Estimates for ideal, clean interfaces

crystal	functional	remark	work of separation [J/m²]
P63/mmc Tc(10-11) on C2/c SnNb2O6(100)	ML-estimated r2SCAN+rVV10	this method failed a lab check: work of separation	1.7
F-43m CuCl(111)A on P-3m1 Ag2BaS2(0001)	ML-estimated r2SCAN+rVV10	-	0.39